## Al3CaN4 in Cm, absolute temperature 300 K
ML-DFT-r2SCAN results
isotopically pure lattice thermal conductivity: 28.8 W/(m K)

## CaCoGe in Pnma, (001) surface
ML-RPBE results
adsorption energy of C by RPBE: 2.74 eV

## L21 Co2FeGa (110) on a tetragonal InGaP2 (100) [zincblende (110)] substrate
ML-r2SCAN+rVV10 with HSE06 band edges results
remark: this method failed a lab check
electron barrier: 0.54 eV

## Cu3Pd13SbZn6 in P-31m
ML-DFT-r2SCAN results
plasma frequency: 4.59 eV